Fr2HgF5 (110) surface (space group P4/mmm) by ML-DFT (r2SCAN) => ionisation energy 5.90 eV
melt-quenched amorphous As37Sb5Te58 (at.%) by ML-r²SCAN+rVV10 (remark: a learned potential made the glass) => formation energy per atom 0.11 eV per atom
melt-quenched amorphous Si8As34Te18Se40 (at.%) by ML-r²SCAN+D3 (remark: a learned potential made the glass) => estimated bandgap without tail states 1.51 eV
NbSe2/1L HfS2 by ML-r²SCAN+rVV10 with HSE06 band edges (remark: this method failed a lab check) => n-type SBH 0.83 eV
LiH2PO4 (space group P2_1/c) by ML-DFT (r2SCAN) => CBM effective mass 0.56 m₀
melt-quenched amorphous SiO2–Ta2O5–TiO2 (91.5 mol% SiO2, 6.4 mol% Ta2O5, 2.1 mol% TiO2) by ML-hybrid DFT (HSE06) (remark: a learned potential made the glass) => estimated energy gap including band tails 5.61 eV
film of Nb3Os on Si(110), with Zn segregated at the interface by ML-r²SCAN with HSE06 band edges (remark: this method failed a lab check) => n-type SBH 0.43 eV
NiGeF6 (01-12) surface (space group R-3) by ML-DFT (r2SCAN) => ionisation energy 9.23 eV